Surrogate-model predictions

Pnma NiGe(001) on R-3m RbSmSe2(10-11) by ML-predicted r2SCAN+rVV10 (remark: this method failed a lab check: work of separation) => ideal work of separation 0.64 J/m²
tetragonal W₂B (101) on top of L12 ScRh₃ (100) by ML-predicted r2SCAN+rVV10 => ideal work of separation 5.8 J/m²
P4/mmm CuAu(110) on P21 Te2O5(001) by ML-predicted r2SCAN+rVV10 (remark: this method failed a lab check: work of separation) => ideal work of separation 0.91 J/m²
Nb(110) on TiB(101) (FeB structure) by ML-predicted r2SCAN+rVV10 (remark: this method has passed no lab check, and failed one on pairs that react) => ideal work of separation 5.25 J/m²
6H SiC(10-10) on P63mc GaN(10-10) by ML-predicted r2SCAN+rVV10 => ideal work of separation 4.09 J/m²
cubic MgPd (110) on top of cubic Rb₂S (110) by ML-predicted r2SCAN+rVV10 (remark: this method failed a lab check: work of separation) => ideal work of separation 0.7 J/m²
tetragonal Ba₂Nb₅O₉ (001) on top of cubic MgAg (110) by ML-predicted r2SCAN+rVV10 => ideal work of separation 1.23 J/m²
rhombohedral CaPdF₆ (01-12) on top of trigonal Si₃N₄ (10-10) by ML-predicted r2SCAN+rVV10 => ideal work of separation 2.14 J/m²
hexagonal Ta₃AlC₂ (0001) on top of rhombohedral NiS (11-20) by ML-predicted r2SCAN+rVV10 => ideal work of separation 3.88 J/m²
Fddd SrN6(001) on P3121 Te(10-10) by ML-predicted r2SCAN+rVV10 => ideal work of separation 0.22 J/m²
rhombohedral Sr₂NI (0001) on top of rhombohedral NaInS₂ (10-11) by ML-predicted r2SCAN+rVV10 => ideal work of separation 0.26 J/m²
trigonal Li₂CeP₂ (0001) on top of orthorhombic PbBr₂ (001) by ML-predicted r2SCAN+rVV10 => ideal work of separation 0.37 J/m²
Pb(001) on N-ended TaN(10−12) (tungsten carbide structure) by ML-predicted r2SCAN+rVV10 (remark: this method has passed no lab check, and failed one on pairs that react) => ideal work of separation 0.89 J/m²
orthorhombic Ni₂Ge (001) on top of rhombohedral ZnTiO₃ (10-14) by ML-predicted r2SCAN+rVV10 (remark: this method failed a lab check: work of separation) => ideal work of separation 1.64 J/m²
orthorhombic SrSn (010) on top of cubic LuMg (111) by ML-predicted r2SCAN+rVV10 => ideal work of separation 1.23 J/m²
Im-3m Li(111) on C2/c Pd5B2(201) by ML-predicted r2SCAN+rVV10 => ideal work of separation 2.82 J/m²
IrO₂ (101) (rutile type) with a Sn (100) overlayer by ML-predicted r2SCAN+rVV10 (remark: this method has passed no lab check, and failed one on pairs that react) => ideal work of separation 2.09 J/m²
cubic YPt₃ (100) on top of body-centered tetragonal In (110) by ML-predicted r2SCAN+rVV10 => ideal work of separation 3.41 J/m²
Fm-3m PbSe(110) on I-42d CdSnAs2(101) by ML-predicted r2SCAN+rVV10 => ideal work of separation 0.61 J/m²
Pmmn TaNi3(010) on P-421m BaS3(100) by ML-predicted r2SCAN+rVV10 (remark: this method failed a lab check: work of separation) => ideal work of separation 3.24 J/m²
P63/mmc WSe2(0001) on R-3 La4Ti3O12(0001) by ML-predicted r2SCAN+rVV10 => ideal work of separation 0.49 J/m²
Pm-3m TiRe(110) on P21/c Co2Al9(101) by ML-predicted r2SCAN+rVV10 => ideal work of separation 4.29 J/m²
P-6m2 WC(10-11) on Pnma NiSi(011) by ML-predicted r2SCAN+rVV10 => ideal work of separation 3.73 J/m²
cubic KMgF₃ (110) on top of orthorhombic BaCeO₃ (001) by ML-predicted r2SCAN+rVV10 => ideal work of separation 0.89 J/m²
tetragonal CdSnAs₂ (110) on top of cubic InP (110) by ML-predicted r2SCAN+rVV10 => ideal work of separation 1.47 J/m²
F-43m CdS(110) on I4/mcm Ba3TiS5(001) by ML-predicted r2SCAN+rVV10 => ideal work of separation 0.68 J/m²
cubic HfN (100) on top of α2-Ti₃Al (10-10) by ML-predicted r2SCAN+rVV10 => ideal work of separation 3.11 J/m²
orthorhombic Mo₂C (010) on top of tetragonal Ca₄As₂O (103) by ML-predicted r2SCAN+rVV10 (remark: this method failed a lab check: work of separation) => ideal work of separation 2.27 J/m²
face-centered cubic Ag (100) on top of L12 VIr₃ (100) by ML-predicted r2SCAN+rVV10 => ideal work of separation 3.65 J/m²
cubic GaSb (100) on top of orthorhombic YCuS₂ (100) by ML-predicted r2SCAN+rVV10 => ideal work of separation 0.54 J/m²
rhombohedral AgScO₂ (01-12) on top of monoclinic CuNbO₃ (110) by ML-predicted r2SCAN+rVV10 => ideal work of separation 1.28 J/m²
hexagonal Hf₅Si₃ (10-10) on top of cubic RuAl (110) by ML-predicted r2SCAN+rVV10 => ideal work of separation 4.57 J/m²